Estimated by a model fitted to DFT

Within surrogate r2SCAN+rVV10, a TiAlN₂ (001) [rock salt (100)]/Cu₃Ge (001) junction is found to have an interface separation energy of 2.05 J/m².
Within surrogate r2SCAN+rVV10, an YI₃ (0001)/Bi₂O₂S (110) junction is found to have an interface separation energy of 0.21 J/m².
Within surrogate r2SCAN+rVV10, a film of In (101) on SnO (001) (litharge type) (remark: this method failed a lab check: a work of adhesion's change between two substrates) is found to have a work of interfacial separation per unit area of 0.36 J/m².
a MgCu₂ (111)/LaCuOSe (101) junction was studied in surrogate r2SCAN+rVV10 (remark: this method failed a lab check: work of separation), where its interface separation energy equals 1.38 J/m².
Within surrogate r2SCAN+rVV10, an Ag (110)/ScPt₃ (111) junction is found to have an interface separation energy of 2.52 J/m².
Within surrogate r2SCAN+rVV10, R-3m RbHoS2(0001) on P-3m1 Nd2O3(0001) is found to have an interface separation energy of 0.19 J/m².
Pm-3m SmRh(110) on Pm-3m LiTl(111) was studied in surrogate r2SCAN+rVV10, where its interface separation energy equals 1.72 J/m².
K(110) on TaN-ended TaN(0001) (ε-TaN structure) was studied in surrogate r2SCAN+rVV10 (remark: this method has passed no lab check, and failed one on pairs that react), where its work of interfacial separation per unit area equals 1.57 J/m².
Fm-3m CrN(100) on Fm-3m GeTe(100) was studied in surrogate r2SCAN+rVV10, where its interface separation energy equals 0.82 J/m².
Within surrogate r2SCAN+rVV10, a PtTe (0001)/VN (100) junction is found to have an interface separation energy of 0.92 J/m².
a Mo (110)/PtF₄ (110) junction was studied in surrogate r2SCAN+rVV10 (remark: this method failed a lab check: work of separation), where its interface separation energy equals 4.28 J/m².
Within surrogate r2SCAN+rVV10, a SnF₃ (100)/MgSiAs₂ (101) junction is found to have an interface separation energy of 0.85 J/m².
a TaN (101̄1) [P6̄m2]/Bi₂S₃ (100) junction was studied in surrogate r2SCAN+rVV10 (remark: this method failed a lab check: work of separation), where its interface separation energy equals 2.67 J/m².
Within surrogate r2SCAN+rVV10, Pm-3m TiTc(110) on P-3m1 HfTe2(0001) is found to have an interface separation energy of 1.42 J/m².
Within surrogate r2SCAN+rVV10, Pb(001) on Ta-ended TaN(0001) (tungsten carbide structure) (remark: this method has passed no lab check, and failed one on pairs that react) is found to have a work of interfacial separation per unit area of 2.68 J/m².
a RuS₂ (100)/CaHBr (001) junction was studied in surrogate r2SCAN+rVV10, where its interface separation energy equals 0.56 J/m².
a TiSi₂ (001) [Fddd]/ScPd₃ (100) junction was studied in surrogate r2SCAN+rVV10, where its interface separation energy equals 3.71 J/m².
Within surrogate r2SCAN+rVV10, a Cu₃Sn (100)/Sb₂Te (0001) junction is found to have an interface separation energy of 0.93 J/m².
a ZrMo₂ (111)/RuAs₂ (010) junction was studied in surrogate r2SCAN+rVV10 (remark: this method failed a lab check: work of separation), where its interface separation energy equals 3.79 J/m².
Within surrogate r2SCAN+rVV10, a MoB (001)/PtGeSe (010) junction (remark: this method failed a lab check: work of separation) is found to have an interface separation energy of 1.65 J/m².
a CoPt (001)/Mo (110) junction was studied in surrogate r2SCAN+rVV10, where its interface separation energy equals 5.64 J/m².
a MoC (101̄0)/ScTe (101̄1) junction was studied in surrogate r2SCAN+rVV10, where its interface separation energy equals 3.06 J/m².
Within surrogate r2SCAN+rVV10, a NiB (010)/ScSe (100) junction is found to have an interface separation energy of 1.62 J/m².
a Co₂MnGe (111)/BAs (111)B junction was studied in surrogate r2SCAN+rVV10 (remark: this method failed a lab check: work of separation), where its interface separation energy equals 3.29 J/m².
Within surrogate r2SCAN+rVV10, a film of Cd (0001) on YB₂ (101̄1) (aluminium diboride type) (remark: this method has passed no lab check, and failed one on pairs that react) is found to have a work of interfacial separation per unit area of 1.67 J/m².
an Er (101̄0)/YPt₂ (111) junction was studied in surrogate r2SCAN+rVV10, where its interface separation energy equals 3.83 J/m².
a NiMnSb (110)/Pd (111) junction was studied in surrogate r2SCAN+rVV10, where its interface separation energy equals 3.58 J/m².
a MgPd (100)/InAs (100) junction was studied in surrogate r2SCAN+rVV10 (remark: this method failed a lab check: work of separation), where its interface separation energy equals 2.5 J/m².
Within surrogate r2SCAN+rVV10, Pm-3m Ti3InN(110) on Fm-3m GeTe(110) (remark: this method failed a lab check: work of separation) is found to have an interface separation energy of 3.17 J/m².
a ZrGe₂ (021)/Re (0001) junction was studied in surrogate r2SCAN+rVV10, where its interface separation energy equals 3.29 J/m².
an InP (110)/K₂SnCl₆ (100) junction was studied in surrogate r2SCAN+rVV10, where its interface separation energy equals 0.27 J/m².
Within surrogate r2SCAN+rVV10, a ZrMo₂O₈ (201̄)/CaI₂ (0001) junction is found to have an interface separation energy of 0.27 J/m².